Estimated by a model fitted to DFT

P63/mmc V2AlC(10-10) on I-43m Pd16S7(110) by surrogate r2SCAN+rVV10 => work of separation 2.63 J/m2
cubic Na(100) grown on trigonal Ti₂O(101̄0) by surrogate r2SCAN+rVV10 => work of separation 1.17 J/m2
hexagonal ScB₂(112̄0) grown on hexagonal ZrTe(101̄1) by surrogate r2SCAN+rVV10 => work of separation 3 J/m2
tetragonal Th₂N₂Te(101) grown on orthorhombic BaCu₂S₂(101) by surrogate r2SCAN+rVV10 => work of separation 1.11 J/m2
Cmcm HfSi2(010) on P-31m Ta2N(10-10) by surrogate r2SCAN+rVV10 => work of separation 5.43 J/m2
P21/m HfTe3(001) on P-3m1 Ta2C(01-11) by surrogate r2SCAN+rVV10 => work of separation 1.59 J/m2
tetragonal Mo₃B₂(100) grown on rhombohedral CaSnF₆(011̄2) by surrogate r2SCAN+rVV10 (remark: this method failed a lab check: work of separation) => work of separation 1.76 J/m2
Fe(110) on an ilmenite-structured MgTiO₃(101̄4) substrate by surrogate r2SCAN+rVV10 (remark: this method failed a lab check: a work of adhesion's change between two substrates) => work of separation 1.74 J/m2
F-43m AlSb(111)A on Fm-3m SrCl2(111) by surrogate r2SCAN+rVV10 => work of separation 0.23 J/m2
hexagonal NdGa₂(0001) grown on GaSe(0001) (P6̄m2) by surrogate r2SCAN+rVV10 (remark: this method failed a lab check: work of separation) => work of separation 1.33 J/m2
P213 CoSi(110) on P3121 IrGe4(0001) by surrogate r2SCAN+rVV10 => work of separation 2.43 J/m2
hexagonal Ru(101̄0) grown on orthorhombic BiTi₈O₇(010) by surrogate r2SCAN+rVV10 => work of separation 3.67 J/m2